crystal; method; remark; result
film of Mg(0001) on Cs₂SnCl₆(111), lattice match 3; ML-r2SCAN+rVV10; this method failed a lab check; work of separation 0.8 J/m2
amorphous Al57Ge33Y10 oxide; ML-r2SCAN+rVV10; a learned potential made the glass; volumetric mass density 3.9 g/cm³
glassy 49.7SnO₂-21.2In₂O₃-17HfO₂-12.1ZnO (mol%); ML-r2SCAN+rVV10; a learned potential made the glass; modulus of elasticity in tension 121 GPa
glassy Ge₄₇S₂₆Se₂₇; ML-r2SCAN+rVV10; a learned potential made the glass; modulus of elasticity in tension 30 GPa